{"formula": "tungsten in aluminum at 550 K", "xc": "ML-r2SCAN", "ΔG_seg at grain boundaries [eV]": -0.36}
{"formula": "osmium in nickel at 400 K", "xc": "ML-r2SCAN", "ΔG_seg at grain boundaries [eV]": -0.17}
{"formula": "Hf in Ru at 750 K", "xc": "ML-r2SCAN", "ΔG_seg at grain boundaries [eV]": -0.46}
{"formula": "zirconium in aluminum at 550 K", "xc": "ML-r2SCAN", "ΔG_seg at grain boundaries [eV]": -0.44}
{"formula": "P in hcp Co at 600 K", "xc": "ML-r2SCAN", "ΔG_seg at grain boundaries [eV]": -0.79}
{"formula": "bismuth in silver at 600 K", "xc": "ML-r2SCAN", "ΔG_seg at grain boundaries [eV]": -0.33}
{"formula": "P in hcp Co at 750 K", "xc": "ML-r2SCAN", "ΔG_seg at grain boundaries [eV]": -0.77}
{"formula": "nickel in iridium at 500 K", "xc": "ML-r2SCAN", "ΔG_seg at grain boundaries [eV]": -0.23}
{"formula": "manganese in palladium at 400 K", "xc": "ML-r2SCAN", "ΔG_seg at grain boundaries [eV]": -0.02}
{"formula": "fluorine in rhodium at 500 K", "xc": "ML-r2SCAN", "ΔG_seg at grain boundaries [eV]": -1.42}
{"formula": "tin in tantalum at 750 K", "xc": "ML-r2SCAN", "ΔG_seg at grain boundaries [eV]": -0.43}
{"formula": "indium in copper at 850 K", "xc": "ML-r2SCAN", "ΔG_seg at grain boundaries [eV]": -0.54}
{"formula": "Mn in Cu at 800 K", "xc": "ML-r2SCAN", "ΔG_seg at grain boundaries [eV]": -0.23}
{"formula": "Se in hcp Co at 550 K", "xc": "ML-r2SCAN", "ΔG_seg at grain boundaries [eV]": -0.72}
{"formula": "barium in ruthenium at 400 K", "xc": "ML-r2SCAN", "ΔG_seg at grain boundaries [eV]": -1.95}
{"formula": "lanthanum in aluminum at 750 K", "xc": "ML-r2SCAN", "ΔG_seg at grain boundaries [eV]": -1.79}
{"formula": "arsenic in tantalum at 800 K", "xc": "ML-r2SCAN", "ΔG_seg at grain boundaries [eV]": -1.43}
{"formula": "phosphorus in palladium at 600 K", "xc": "ML-r2SCAN", "ΔG_seg at grain boundaries [eV]": -1.29}
{"formula": "selenium in copper at 500 K", "xc": "ML-r2SCAN", "ΔG_seg at grain boundaries [eV]": -0.83}
{"formula": "B in Au at 600 K", "xc": "ML-r2SCAN", "ΔG_seg at grain boundaries [eV]": -0.24}
{"formula": "phosphorus in molybdenum at 650 K", "xc": "ML-r2SCAN", "ΔG_seg at grain boundaries [eV]": -1.80}
{"formula": "lanthanum in aluminum at 650 K", "xc": "ML-r2SCAN", "ΔG_seg at grain boundaries [eV]": -1.80}
{"formula": "O in Al at 700 K", "xc": "ML-r2SCAN", "ΔG_seg at grain boundaries [eV]": -0.31}
{"formula": "technetium in gold at 550 K", "xc": "ML-r2SCAN", "ΔG_seg at grain boundaries [eV]": -0.11}
{"formula": "Li in Mo at 550 K", "xc": "ML-r2SCAN", "ΔG_seg at grain boundaries [eV]": -0.58}
{"formula": "Na in Mo at 600 K", "xc": "ML-r2SCAN", "ΔG_seg at grain boundaries [eV]": -1.15}
{"formula": "technetium in silver at 850 K", "xc": "ML-r2SCAN", "ΔG_seg at grain boundaries [eV]": -0.03}
{"formula": "lanthanum in nickel at 650 K", "xc": "ML-r2SCAN", "ΔG_seg at grain boundaries [eV]": -2.20}
{"formula": "iron in platinum at 600 K", "xc": "ML-r2SCAN", "ΔG_seg at grain boundaries [eV]": 0.08}
{"formula": "zinc in silver at 400 K", "xc": "ML-r2SCAN", "ΔG_seg at grain boundaries [eV]": -0.13}
{"formula": "tungsten in aluminum at 650 K", "xc": "ML-r2SCAN", "ΔG_seg at grain boundaries [eV]": -0.35}
{"formula": "iodine in rhodium at 500 K", "xc": "ML-r2SCAN", "ΔG_seg at grain boundaries [eV]": -1.34}